Predictions of a model fitted to DFT for known or invented materials

When AcPr3Zr3TeCl22 in P21 is calculated with ML-r2SCAN+rVV10, the electron band mass is 11.0 mₑ.

When W4PtRu3Ba4O24 in #149 is calculated with ML-r2SCAN, the bulk modulus B is 90 GPa.

When Ir2Mg3P2 in #57 is calculated with ML-r2SCAN, the predicted energy gap is 0.00 eV.

We ran an ML model of a dielectric-dependent hybrid with spin–orbit coupling on the β-Al0.75Ga1.25O3/β-AlGaO3 heterojunction, pseudomorphic on β-Al0.5Ga1.5O3(−201) (remark: this method failed a lab check) and found that its VBO (β-Al0.75Ga1.25O3 relative to β-AlGaO3) is 0.08 eV.

We ran ML-r2SCAN+U on the (001) surface of NdCoPO5 in Pmna (from the bulk band edges) (remark: 4f levels left out) and found that its ionisation energy is 6.45 eV.

When a-SiO2/(Gd,Sn)O_x/a-HfO2 (Gd:Sn = 75:25 in the interlayer) is calculated with ML-r2SCAN (remark: a learned potential made the glass; this method failed a lab check; the HfO2 is largely crystalline), the threshold voltage shift is -0.359 V.

When the (110) surface of Fe7Ni in Im-3m is calculated with ML-r2SCAN, the specific surface energy is 2.52 J/m^2.

We ran ML-r2SCAN on the HfSP (001) surface in #51 and found that its specific surface energy is 0.42 J/m^2.

We ran ML-HSE06 with spin–orbit coupling on the Hg0.375Zn0.625Se/MgS0.8125Se0.1875 heterojunction, pseudomorphic on Zn0.6875Cd0.3125Se(110) (remark: this method failed a lab check) and found that its CBO (MgS0.8125Se0.1875 relative to Hg0.375Zn0.625Se) is 1.38 eV.

When Sn3Zr5Si in #193 is calculated with ML-r2SCAN, the direction-averaged coefficient of linear thermal expansion (CLTE) at 300 K is 8.5 10⁻⁶/K.

We ran ML-r2SCAN on Sr2VO2Se2 in C2/m and found that its predicted energy gap is 0.64 eV.

We ran an ML model of the study of a defect (r2SCAN, against HSE06's band edges) on hydrogen at an interstitial site in zinc monoselenide (ZnSe) in #216 (remark: further charges may be stable) and found that its defect formation energy at mid-gap under the most favorable growth conditions is 2.09 eV.

When GaCuY in #62 is calculated with ML-r2SCAN, the bulk modulus B is 89 GPa.

When W3Sn9Ga28Zn7I14 in #166 is calculated with ML-HSE06, the predicted energy gap is 0.47 eV.

When Eu2(MoO4)3 in R-3c is calculated with ML-r2SCAN, the electron band mass is 36 mₑ.

When the Rh2Mg3Li (21-31) surface in #174 is calculated with ML-r2SCAN, the work function Φ is 3.71 eV.

When ordered In0.4Ga0.6N in #4 is calculated with ML-HSE06, the predicted energy gap is 1.90 eV.

We ran ML-r2SCAN on a-B-Fe (47 at.% Fe, balance B) (remark: a learned potential made the glass) and found that its volumetric mass density is 6.49 g cm⁻³.

When GaTa2C in #194 is calculated with ML-r2SCAN, the intrinsic resistivity at 300 K is 18.7 μΩ·cm.

We ran ML-HSE06 on GaAl3Ba8Te4S10 in #127 and found that its electronic contribution to the dielectric constant is 5.25.

We ran ML-r2SCAN on the Sn5Te (11-20) surface in #156 and found that its r2SCAN E_ad(OH) is -0.29 eV.

We ran ML-r2SCAN+rVV10 on the Sn (100)/ML HfS2 contact and found that its unrelaxed work of separation W_sep is 0.40 J/m^2.

We ran ML-HSE06 on a sulfur substitutional on oxygen in dibarium silicate (Ba2SiO4) in #62 (remark: further charges may be stable) and found that its trap level E_t − E_v (0/+) is 1.23 eV.

We ran ML-r2SCAN+rVV10 on a tetragonal Sn (101)/tetragonal Mo2B (101) junction (remark: this method failed a lab check) and found that its work of separation (WoS) is 3.06 J/m^2.

We ran ML-r2SCAN on InPtNiTi in #216 and found that its intrinsic resistivity at 300 K is 80 μΩ·cm.

When a neutral O vacancy in TlPO3 in R-3 (O-rich) is calculated with ML-r2SCAN+rVV10, the E_form is 4.62 eV.

When In6PtGe2O9 in #225 is calculated with ML-r2SCAN, the static dielectric constant is 19.3.

When ruthenium diffusion via vacancies in Rh6Ru9V2Sr3 in #99 (path: the easiest) is calculated with ML-r2SCAN on a learned potential's paths, the migration energy barrier is 1.99 eV.

We ran ML-r2SCAN on the IrMoNiNbTi4 (001) surface in #123 and found that its work function Φ is 4.06 eV.

We ran ML-r2SCAN+rVV10 on ordered Hg0.25Cd0.75Se in #115 and found that its hole effective mass is 0.73 mₑ.

When the VTiC2 (10-14) surface in #166 is calculated with ML-r2SCAN, the r2SCAN E_ad(NH2) is -0.13 eV.

When the Pd (111)/ML α-In2Se3 (octahedral In down) contact is calculated with ML-r2SCAN+rVV10 with HSE06 band edges (remark: this method failed a lab check), the electron injection barrier is -0.20 eV.